BaMoF3(SeF3) in P2_1/c, F interstitial (F(i)) / ML-HSE (remark: further charges may be stable) / charge-state transition level (+/0) referenced to the VBM 0.97 eV
Cd2GeP4 in Pnma, O on the P site (O(P)) / ML-HSE (remark: further charges may be stable) / charge-state transition level (+/0) referenced to the VBM 0.76 eV
BaThS3 in Pnma, As on the S site (As(S)) / ML-HSE (remark: further charges may be stable) / charge-state transition level (+/0) referenced to the VBM 1.23 eV
Rb2SnF4 in Pnma, Rb interstitial (Rb(i)) / ML-DD-RSH-CAM (remark: further charges may be stable) / charge-state transition level (+/0) referenced to the VBM 5.30 eV
MgGaF5 in C222_1, S on the F site (S(F)) / ML-r²SCAN with HSE06 band edges (remark: further charges may be stable) / charge-state transition level (+/0) referenced to the VBM 3.63 eV
InAlN2 in Pmc2_1, Si on the Al site (Si(Al)) / ML-r²SCAN with HSE06 band edges (remark: further charges may be stable) / charge-state transition level (+/0) referenced to the VBM 2.44 eV
SrMg2Bi6O12 in P2_1, H interstitial (H(i)) / ML-DD-RSH-CAM (remark: further charges may be stable) / charge-state transition level (+/0) referenced to the VBM 3.60 eV
HfP2S6 in Fdd2, P monovacancy (V(P)) / ML-r²SCAN+rVV10 with HSE06 band edges (remark: further charges may be stable) / charge-state transition level (+/0) referenced to the VBM 1.41 eV
CuYW2O8 in C2/c, F on the O site (F(O)) / ML-HSE (remark: further charges may be stable) / charge-state transition level (+/0) referenced to the VBM 1.28 eV
Ba2MgGa2P4 in C2/m, Y on the Ba site (Y(Ba)) / ML-HSE (remark: further charges may be stable) / charge-state transition level (+/0) referenced to the VBM 0.89 eV
MgGeN2 in Pna2_1, N monovacancy (V(N)) / ML-HSE (remark: further charges may be stable) / charge-state transition level (+/0) referenced to the VBM 2.83 eV
TiO2 in Pbcn, F on the O site (F(O)) / ML-HSE (remark: further charges may be stable) / charge-state transition level (+/0) referenced to the VBM 3.71 eV
C10H15N3OS in P-1, O vacancy / ML-DD-RSH-CAM (remark: further charges may be stable) / charge-state transition level (+/0) referenced to the VBM 1.48 eV
Sr2CuGaO3S in P4/nmm, C on the O site (C(O)) / ML-HSE (remark: further charges may be stable) / charge-state transition level (+/0) referenced to the VBM 0.59 eV
Cu2Be2GeO5 in P1, Mg on the Cu site (Mg(Cu)) / ML-r²SCAN with HSE06 band edges (remark: further charges may be stable) / charge-state transition level (+/0) referenced to the VBM 2.10 eV
AlGa2As3 in Cc, vanadium on the Al site / ML-HSE (remark: further charges may be stable) / charge-state transition level (+/0) referenced to the VBM 0.01 eV
HfS2 in Pbca, Hf interstitial (Hf(i)) / ML-HSE (remark: further charges may be stable) / charge-state transition level (+/0) referenced to the VBM 1.99 eV
HfO2 in P21/c, Nb on Hf's site / ML-HSE (remark: further charges may be stable) / charge-state transition level (+/0) referenced to the VBM 3.60 eV
MgZn7Se8 in F-43m, Al on the Zn site (Al(Zn)) / ML-r²SCAN with HSE06 band edges (remark: further charges may be stable) / charge-state transition level (+/0) referenced to the VBM 2.48 eV
tetragonal double perovskite Sr2GaSbO6, H interstitial (H(i)) / ML-HSE (remark: further charges may be stable) / charge-state transition level (+/0) referenced to the VBM 3.23 eV
KTbS2 in R-3m, S monovacancy (V(S)) / ML-DD-RSH-CAM (remark: further charges may be stable; 4f levels left out) / charge-state transition level (+/0) referenced to the VBM 3.40 eV
ErBiW2O9 in Pnma, Er on the Bi site (Er(Bi)) / ML-r²SCAN with HSE06 band edges (remark: further charges may be stable; 4f levels left out) / charge-state transition level (+/0) referenced to the VBM 0.89 eV
GaAl2Sb3 in Cc, Sb on the Al site (Sb(Al)) / ML-r²SCAN+rVV10 with HSE06 band edges (remark: further charges may be stable) / charge-state transition level (+/0) referenced to the VBM 0.91 eV
CaGaTaO5 in C2/c, O on the Ca site (O(Ca)) / ML-HSE (remark: further charges may be stable) / charge-state transition level (+/0) referenced to the VBM 1.49 eV